# Neural-network predictions for materials that may not exist (not simulated directly)

Al3Pt on amorphous HfSiO4; ML-r2SCAN (remark: a learned potential made the glass); ideal work of separation with unrelaxed surfaces 1.32 J m-2
GaInYLa (P4mm, No. 99); ML-r2SCAN; plasma energy 3.53 eV
LaSeSn2 (P4/nmm), (001) surface; ML-r2SCAN; specific surface energy 0.42 J m-2
Bi₄LaCs₅Te₁₀(131) surface (C2/m, No. 12); ML-r2SCAN+rVV10; ionisation energy 4.53 eV